Surrogate-model predictions

cuprite (Cu2O), (F_i + Ge_Cu) complex by ML-hybrid DFT (HSE06) -> binding energy (positive if they attract) (Fermi level at the valence band's top) 0.32 eV
GaN, (V_Ga + P_Ga) complex by estimated hybrid DFT (HSE06) -> binding energy (positive if they attract) (P_Ga(+2) + v_Ga(0) → P_Ga–v_Ga(+2)) 0.86 eV
ZrHfO4 (space group Pc, no. 7), (H_i + Ga_Hf) complex, long-range-ordered alloy by ML-hybrid DFT (HSE06) -> binding energy (positive if they attract) (Fermi level at the host's own trapped hole's level) 0.11 eV
cubic In2O3, (Ta_In + Si_In) complex by ML-predicted hybrid DFT (HSE06) -> binding energy (positive if they attract) (Si_In(+1) + Ta_In(+2) → Si_In–Ta_In(+3)) -0.09 eV
4H-SiC, (O_Si + As_C) complex by surrogate hybrid DFT (HSE06) -> binding energy (positive if they attract) (As_C(+1) + O_Si(-2) → As_C–O_Si(-1)) 3.08 eV
Si, (Li_i + F_i) complex by ML-predicted hybrid DFT (HSE06) -> binding energy (positive if they attract) (F_i(+1) + Li_i(+1) → F_i–Li_i(+2)) -0.14 eV
α-quartz GeO2 (space group P3121, no. 152), (H_i + H_i) complex by ML-hybrid DFT (HSE06) -> binding energy (positive if they attract) (Fermi level at the conduction band's bottom) 1.28 eV
zinc-blende SiGe (space group F-43m, no. 216), (H_i + Ga_Ge) complex, long-range-ordered alloy by ML-estimated hybrid DFT (HSE06) -> binding energy (positive if they attract) (between neutral defects) 1.57 eV